These calculated values have been blurred a little, so none is exact.

Approximate r2SCAN meta-GGA free energy change per solute atom on segregation from the bulk to grain boundaries for a solid solution of molybdenum in cobalt at a temperature of 400 K: about -0.6 eV.
Approximate r2SCAN+rVV10 with HSE06 band edges puts the EF − Ev at the interface for Cmcm TaB(111) on Im-3 IrAs3(110) (remark: this method failed a lab check: a barrier's change between two metals on one substrate) at about 0.05 eV.
Property: pairing energy (> 0 is attractive) for Be_{In}⁻ + P_{In}⁰ ⇌ (Be_{In}–P_{In})⁻; system: the (Be_{In} + P_{In}) complex in zinc-blende indium phosphide (#216); approximate r2SCAN meta-GGA value: about 0.27 eV.
Entry for V_{Ti}-mediated Sn_{Ti} diffusion in rock-salt titanium nitride (#225): approximate r2SCAN meta-GGA energy of the highest-lying transition state in which the impurity atom moves = 2.24 eV.
In the case of the (V_{Ga} + V_{O}) complex in beta-gallium oxide (#12) (remark: v_Ga–v_O can rearrange into a lower defect; v_Ga can rearrange into a lower defect), the pairing energy (> 0 is attractive) for neutral defects from approximate HSE06 hybrid DFT is 4.79 eV.
Approximate HSE06 hybrid DFT predicts the pairing energy (> 0 is attractive) for neutral defects for the (Mg_{C} + C_{i}) complex in carbon (C) (#227) (remark: Mg_C–C_i(0) has rearranged away from the named sites) to be about 5.0 eV.
For a system consisting of Re migration by the vacancy mechanism in TiN (Fm-3m, rock-salt, on Ti's site, paired with a vacancy of Ti), the approximate r2SCAN meta-GGA energy of the highest-lying transition state in which the impurity atom moves is 4.92 eV.
For the (Al_{Si} + Si_{Hf}) complex in zircon-type hafnium silicate (remark: Al_Si–Si_Hf(+1) can rearrange into a lower defect; Al_Si–Si_Hf can rearrange into a lower defect; the host may rearrange around Al_Si–Si_Hf(+1)), the ε(+/0) − Ev expected from approximate r2SCAN meta-GGA is 0.30 eV.
